Estimated by a model fitted to DFT

Zr5Te4(110)/CuSbS2(001) stack | ML-predicted r2SCAN+rVV10 (remark: this method failed a lab check: work of separation) | work of separation 0.79 J/m²
YbHg(100)/NaCl(100) stack | ML-predicted r2SCAN+rVV10 (remark: this method failed a lab check: work of separation) | work of separation 0.37 J/m²
AlB2(10-12)/AgGaTe2(110) stack | ML-predicted r2SCAN+rVV10 (remark: this method failed a lab check: work of separation) | work of separation 0.97 J/m²
monoclinic HfZrO4(001) [ferroelectric hafnia (100)]/Pr2O2S(0001) stack | ML-predicted r2SCAN+rVV10 | work of separation 1.44 J/m²
NiAs(10-10)/PdAs2(100) stack | ML-predicted r2SCAN+rVV10 | work of separation 1.48 J/m²
NbSe2(0001)/cubic CdS(110) stack | ML-predicted r2SCAN+rVV10 (remark: this method failed a lab check: work of separation) | work of separation 0.3 J/m²
NbP(001)/Sr3BiN(100) stack | ML-predicted r2SCAN+rVV10 (remark: this method failed a lab check: work of separation) | work of separation 1.71 J/m²
Cu3Sn(100)/hexagonal Co(0001) stack | ML-predicted r2SCAN+rVV10 | work of separation 3 J/m²
MoP(0001)/Ni3Se2(01-12) stack | ML-predicted r2SCAN+rVV10 | work of separation 3.27 J/m²
Hf5Te4(110)/PtSe2(0001) stack | ML-predicted r2SCAN+rVV10 | work of separation 0.74 J/m²
NbGa3(001)/HfIr3(100) stack | ML-predicted r2SCAN+rVV10 | work of separation 6.07 J/m²
rhombohedral LaAlO3(10-14)/LuNiSb(110) stack | ML-predicted r2SCAN+rVV10 | work of separation 1.23 J/m²
Ga2Se3(010)/Zn3Mo2O9(001) stack | ML-predicted r2SCAN+rVV10 | work of separation 0.46 J/m²
OsAl2(001)/ZnCl2(110) stack | ML-predicted r2SCAN+rVV10 | work of separation 0.96 J/m²
K(100)/CoPt(100) stack | ML-predicted r2SCAN+rVV10 | work of separation 1.7 J/m²
TaN(10-11) (P-6m2)/ThN(110) stack | ML-predicted r2SCAN+rVV10 | work of separation 2.6 J/m²
Ti2N(110)/Fe3Al(100) stack | ML-predicted r2SCAN+rVV10 | work of separation 4.52 J/m²
P63/mmc NiAs(10-11) on Pm-3n Mo3Si(111) | ML-predicted r2SCAN+rVV10 | work of separation 3.88 J/m²
I4/m Nb5Se4(100) on Fm-3m RbBr(100) | ML-predicted r2SCAN+rVV10 (remark: this method failed a lab check: work of separation) | work of separation 0.12 J/m²
MgAu(100)/LuMg(100) stack | ML-predicted r2SCAN+rVV10 | work of separation 3.48 J/m²
SrPd2(111)/RhF3(01-12) stack | ML-predicted r2SCAN+rVV10 (remark: this method failed a lab check: work of separation) | work of separation 2.66 J/m²
Co2B(211)/TiSb2(110) stack | ML-predicted r2SCAN+rVV10 | work of separation 2.8 J/m²
Fm-3m Ag(111) on I4/mcm AgAuF4(112) | ML-predicted r2SCAN+rVV10 (remark: this method failed a lab check: work of separation) | work of separation 1.16 J/m²
Mo2GaC(0001)/LaPt2(110) stack | ML-predicted r2SCAN+rVV10 | work of separation 3.78 J/m²